Estimated by a model fitted to DFT

At the ML-r²SCAN+rVV10 level, LaZn5(0001) [P6/mmm] grown on CaTe(100) [Fm-3m] (remark: this method failed a lab check: work of separation) shows an interface separation energy of 0.87 J/m^2.

According to ML-r²SCAN+rVV10, Pnma SnS(100) on F-43m ZnS(111)B has an interface separation energy of 0.48 J/m^2.

According to ML-r²SCAN+rVV10, TiSi2(010) [Cmcm] grown on Nb3Ge(100) [Pm-3n] has an interface separation energy of 4.14 J/m^2.

At the ML-r²SCAN+rVV10 level, YPt3(100) [Pm-3m] grown on FeSi(110) [P2_13] (remark: this method failed a lab check: work of separation) shows an interface separation energy of 4.36 J/m^2.